Please note that all values here are machine-learned estimates of the indicated method's results, not actual calculations or measurements. Some random noise has been added.

Evaluating the energy of segregation (dopant at the optimal interface site minus dopant in the semiconductor) for bismuth on a host lattice site at the boundary between Si(110) and a film of TaIr3 (remark: an idealized interface) with estimated r2SCAN gives -1.68 eV.
Turning to the B_Ge substitutional defect located at the Ge(001)/HfGa2 boundary (remark: an idealized interface), the estimated r2SCAN energy of segregation (dopant at the optimal interface site minus dopant in the semiconductor) amounts to -0.6 eV.
Within estimated r2SCAN, the interface segregation energy (referenced to the dopant inside the semiconductor, negative if the best interface site attracts it) for an interface between ScPd3 and Si(001) containing tellurium occupying one Si site (remark: an idealized interface) comes to about -1.9 eV.
Using estimated r2SCAN, we find that the work of separation for W(110) on LaAlO3(10-14) (rhombohedral perovskite type) with an amount of magnesium equivalent to 2/3 ML between them (remark: not checked against measurements) is 1.3 J m-2.
With estimated HSE06, the trap binding energy (last interstitial only, all species neutral, positive if trapped) for a single Sn3V defect in diamond cubic Si after capturing an interstitial tantalum atom is 2.1 eV.
Method: estimated HSE06; property: neutral-interstitial binding energy; structure: a single cobalt interstitial bound to the Te2V cluster in silicon; value: 2.5 eV.
According to estimated HSE06, the complex binding energy for neutral pair from neutral constituents (energy released on pairing) for the ($\mathrm{Ca_{Si}}$–$\mathrm{Hf_{Si}}$) defect complex in 3C-SiC equals 0.04 eV.
Note that the estimated r2SCAN segregation energy (best interface site versus semiconductor bulk, negative values favour pile-up) for the zinc-on-Ge substitution where AuCu (relaxed from COD 9004223) meets Ge(110) (remark: an idealized interface) is -1.2 eV.
With the estimated HSE06 functional, the pairing energy (neutral defects, isolated defects minus complex) for the (P_{Al}–C_{O}) defect complex in rhombohedral AlLaO3 (R-3c) works out to about 5.2 eV.
Note on an extra boron atom between lattice sites at the SiGe(001) face beneath a layer of Dy0.9Si0.1O1.55 (remark: an idealized interface; a learned potential made the glass): segregation energy with estimated r2SCAN is -7.45 eV.
For the TaNi3/Si(001) heterointerface hosting tin at a site normally held by Si (remark: an idealized interface), the estimated r2SCAN best-site segregation energy (interface minus semiconductor interior) is about -0.08 eV.
The value we adopt for the estimated r2SCAN best-site segregation energy of an interstitial boron atom placed at the WNi4 (relaxed from COD 1523560)-on-Si(110) interface (remark: an idealized interface) is -3.62 eV.
Evaluating the pair binding energy (neutral defects, energy cost of separating the pair) for a Ta atom occupying a Si lattice site adjacent to a Cr atom occupying a Si lattice site in zincblende Si₀.₅Ge₀.₅ (an ordered alloy) with estimated HSE06 gives about 1.5 eV.
The estimated HSE06 number for the association energy (positive = bound) for neutral defects of a defect pair of a substitutional Br dopant and a Co interstitial defect in Si is about 1.51 eV.
This section concerns the CuPd(110)/WO3(010) (monoclinic tungsten trioxide type) stack with 7.2e14 atoms/cm² of nitrogen between the layers (remark: this method failed a lab check: a work of adhesion's change between two substrates), whose relaxed work of adhesion in estimated r²SCAN+rVV10 is 0.43 J m-2.
